Surrogate-model predictions

ML-predicted DFT-HSE06 predicts that interstitial Zn (Zn(i)) diffusion in TiO2 [P42/mnm, tetragonal] (rutile, charge state 0) has a migration barrier of 0.65 eV.
estimated DFT-HSE06 gives Fe migration by the interstitial mechanism in Sc2O3 [Ia-3] (bixbyite, charge +3) a migration barrier of 1.53 eV.
ML-estimated DFT-r2SCAN predicts that interstitial H (H(i)) diffusion in ZnTe [F-43m, cubic] (zinc-blende, charge state +1) has a migration barrier of 0.49 eV.
estimated DFT-r2SCAN gives vacancy-assisted diffusion of substitutional Zr on C sites in C [Fd-3m, cubic] (diamond-cubic, charge state -2) a migration barrier of 8.57 eV.
ML-predicted DFT-HSE06 gives interstitial Cu (Cu(i)) diffusion in YF3 [Pnma, orthorhombic] (orthorhombic, charge state 0) a migration barrier of 0.62 eV.
ML-estimated DFT-r2SCAN gives interstitial Ta (Ta(i)) diffusion in WSe2 [P63/mmc, hexagonal] (bulk 2H, charge state +1) a migration barrier of 1.64 eV.
surrogate DFT-HSE06 gives Co migration by the vacancy mechanism in SiC [P63mc] (4H, on C's site, paired with a vacancy of C, charge 0) a migration barrier of 4.19 eV.
estimated DFT-r2SCAN predicts that interstitial Mo (Mo(i)) diffusion in ZrO2 [P21/c, monoclinic] (monoclinic, charge state +1) has a migration barrier of 2.69 eV.
ML-DFT-r2SCAN predicts that Cd migration by the vacancy mechanism in InP [F-43m] (zinc-blende, on In's site, paired with a vacancy of In, charge -4) has a migration barrier of 1.79 eV.
surrogate DFT-r2SCAN predicts that interstitial W (W(i)) diffusion in SnO [P4/nmm, tetragonal] (tetragonal, charge state +6) has a migration barrier of 1.59 eV.
surrogate DFT-r2SCAN predicts that vacancy-assisted diffusion of substitutional Hf on Ga sites in GaSb [F-43m, cubic] (zinc-blende, charge state +1) has a migration barrier of 1.89 eV.
ML-predicted DFT-r2SCAN predicts that interstitial Se (Se(i)) diffusion in Si2N2O [Cmc21, orthorhombic] (orthorhombic, charge state 0) has a migration barrier of 0.65 eV.
ML-DFT-r2SCAN gives interstitial Ta (Ta(i)) diffusion in La2O3 [P-3m1, trigonal] (hexagonal, charge state +2) a migration barrier of 1.87 eV.
ML-estimated DFT-r2SCAN predicts that interstitial Sb (Sb(i)) diffusion in Al2O3 [R-3c, rhombohedral] (corundum, charge state +1) has a migration barrier of 2.09 eV.
ML-predicted DFT-r2SCAN gives vacancy-assisted diffusion of substitutional Cu on Si sites in NiSi [Pnma, orthorhombic] (orthorhombic) a migration barrier of 1.62 eV.
ML-DFT-r2SCAN predicts that interstitial Ta (Ta(i)) diffusion in Ge [Fd-3m, cubic] (diamond-cubic, charge state +2) has a migration barrier of 1.71 eV.
surrogate DFT-r2SCAN gives interstitial S (S(i)) diffusion in LiTaO3 [R3c, rhombohedral] (rhombohedral, charge state -2) a migration barrier of 1.11 eV.
ML-DFT-r2SCAN predicts that Ru migration by the interstitial mechanism in Cu2O [Pn-3m] (cuprite, charge +1) has a migration barrier of 0.86 eV.
ML-DFT-r2SCAN predicts that interstitial C (C(i)) diffusion in CdTe [F-43m, cubic] (zinc-blende, charge state 0) has a migration barrier of 0.7 eV.
estimated DFT-r2SCAN gives S migration by the interstitial mechanism in SiO2 [P3221] (α-quartz, charge +1) a migration barrier of 0.79 eV.
estimated DFT-r2SCAN predicts that vacancy-assisted diffusion of substitutional I on Si sites in Si [Fd-3m, cubic] (diamond-cubic, charge state -1) has a migration barrier of 1.88 eV.
estimated DFT-r2SCAN gives Sr migration by the vacancy mechanism in BAs [F-43m] (zinc-blende, on B's site, paired with a vacancy of B, charge -4) a migration barrier of 3.81 eV.
ML-estimated DFT-r2SCAN gives Fe migration by the vacancy mechanism in SnO2 [P42/mnm] (rutile, on Sn's site, paired with a vacancy of Sn, charge -4) a migration barrier of 2.5 eV.
estimated DFT-r2SCAN predicts that C migration by the vacancy mechanism in GeO2 [P3121] (α-quartz, on O's site, paired with a vacancy of O, charge 0) has a migration barrier of 3.09 eV.
estimated DFT-r2SCAN gives interstitial Al (Al(i)) diffusion in ZnS [F-43m, cubic] (zinc-blende, charge state -1) a migration barrier of 1.03 eV.
surrogate DFT-r2SCAN gives interstitial Ta (Ta(i)) diffusion in GaN [P63mc, hexagonal] (wurtzite, charge state +5) a migration barrier of 1.88 eV.
ML-DFT-r2SCAN gives interstitial O (O(i)) diffusion in TiSi2 [Fddd, orthorhombic] (C54) a migration barrier of 1.07 eV.
ML-DFT-HSE06 predicts that vacancy-assisted diffusion of substitutional C on O sites in In2O3 [Ia-3, cubic] (bixbyite, charge state -2) has a migration barrier of 2.63 eV.
estimated DFT-r2SCAN predicts that O migration by the vacancy mechanism in Au [Fm-3m] (fcc, on Au's site, paired with a vacancy of Au) has a migration barrier of 0.31 eV.
estimated DFT-r2SCAN gives vacancy-assisted diffusion of substitutional Ca on Rh sites in Rh [Fm-3m, cubic] (fcc) a migration barrier of 1.98 eV.
surrogate DFT-r2SCAN predicts that interstitial Ga (Ga(i)) diffusion in BeO [P63mc, hexagonal] (wurtzite, charge state +3) has a migration barrier of 1.43 eV.
ML-predicted DFT-r2SCAN gives vacancy-assisted diffusion of substitutional Cd on N sites in TiN [Fm-3m, cubic] (rock-salt) a migration barrier of 3.32 eV.